Machine-learning estimates, not calculations

| Formula | Space group | System | Theory | Result |
|---|---|---|---|---|
| bulk hexagonal BN | - | nearest-neighbour pair of Mg at a site normally held by B and Cl on the N sublattice | ML-estimated HSE06 | equilibrium binding energy at mid-gap 3.71 eV |
| hafnon, HfSiO4 | - | Mg_Hf-Sb_Hf pair | ML-estimated HSE06 | binding energy (Fermi level at the conduction band's bottom) -1.1 eV |
| m-HfO2 | - | complex of a V_O vacancy and an extra, interstitial nickel atom | estimated HSE06 | binding energy of the complex formed via v_O(-1) + Ni_i(0) → v_O–Ni_i(-1) 1.43 eV |
| α-Al2O3 | R-3c | Cl on the O site next to a Cu interstitial | estimated HSE06 | energy lowering upon pairing, Cl_O(-1) + Cu_i(-1) → Cl_O–Cu_i(-2) 0.85 eV |
| wurtzite GaN | - | complex of a S atom occupying a N site and interstitial Be | ML-HSE06 | charge-neutral pair binding energy -0.38 eV |
| diamond | - | O on C's site next to interstitial Ni | surrogate HSE06 | energy lowering upon pairing, O_C(+1) + Ni_i(+1) → O_C–Ni_i(+2) 0.5 eV |
| beta-Ga2O3 | - | Ta_Ga substitution beside substitutional calcium on the gallium sublattice | surrogate HSE06 | binding energy for all-neutral constituents 3.62 eV |
| 4H-SiC | - | chlorine at a silicon site next to a V_C vacancy | estimated HSE06 | defect-pair binding energy for Cl_Si(+1) + v_C(0) → Cl_Si–v_C(+1) 3.61 eV |
| zinc-blende SiGe | - | Ag on Ge's site next to P on Si's site, an ordered alloy | ML-predicted HSE06 | energy lowering upon pairing, Ag_Ge(0) + P_Si(+1) → Ag_Ge–P_Si(+1) 0.57 eV |